Rough figures, taken from calculations and perturbed at random.

For the valence band step from MoSeTe to SnS2 for MoSeTe on SnS2 (remark: unreliable, as it has next to no gap; this method failed a lab check: barrier for holes), the approximate r2SCAN+rVV10 with HSE06 band edges value is -2.6 eV.
The approximate r2SCAN number for the Em (3D) of migration of the Au_Al–V_Al pair in aluminum (Al) is 0.51 eV.
Property: binding energy of the complex (neutral pair from neutral constituents, positive if bound); system: the H-P pair (H_i–P_Si) in 3C-silicon carbide (F-43m, no. 216); approximate HSE06 value: about 1.3 eV.
According to approximate r2SCAN, the Em (3D) for La migration by the vacancy mechanism in TiO2 (P42/mnm, rutile, on Ti's site, paired with a vacancy of Ti, charge -5) (remark: The guest and the vacancy have formal charges of one sign, so they may repel, and be kept together only by the definition) equals about 2.1 eV.
The approximate HSE06 data give the binding energy of the complex (Mg_Hf (q = 0) + Sr_Hf (q = 0) → (Mg_Hf-Sr_Hf) (q = 0), positive if bound) for the Sr-Mg pair (Sr_Hf–Mg_Hf) in polar orthorhombic hafnia (Pca21, no. 29) (remark: the host may rearrange around Mg_Hf–Sr_Hf(0); the host may rearrange around Mg_Hf(0)) as about 1.80 eV.
Modelling the Pd(100)–single-layer BiOCl interface with approximate r2SCAN+rVV10, one finds that the work per unit area to rigidly separate the interface is 0.57 J/m2.
The entry for Sb replacing As or P at the interface of In0.5Al0.5As grown on InP(001) (areal density 0.72 × 10¹⁴ cm⁻²) records the approximate r2SCAN segregation energy from bulk In0.5Al0.5As as about -0.11 eV.
With approximate r2SCAN, the minimum segregation energy for H dissolved in Co (hcp) at 550 K is 0.27 eV.
Note that the approximate r2SCAN segregation energy from bulk Si0.75Ge0.25 for the Si0.75Ge0.25/Si(001) heterojunction with F incorporated interstitially at the interface (areal density 1.69 × 10¹⁴ cm⁻²) (remark: the alloy is an ordered stand-in) is about 0.0 eV.
According to approximate HSE06, the trap level Et − Ev (2+/1+) for Ag on Zn's site next to a vacancy of O in wurtzite ZnO (P63mc) equals 0.7 eV.
For the segregation energy from bulk GaAs for an interstitial hydrogen atom at the interface of In0.5Ga0.5P grown on (001)-oriented GaAs (areal density 1.56 × 10¹⁴ cm⁻²), the approximate r2SCAN value is -0.2 eV.
Using approximate HSE06, we find that the trap level Et − Ev (2−/4−) for Si on Hf's site next to Sr on Hf's site in monoclinic HfO2 (P21/c) (remark: some electrons of Si_Hf–Sr_Hf(-4) may be the host's own) is 5.09 eV.
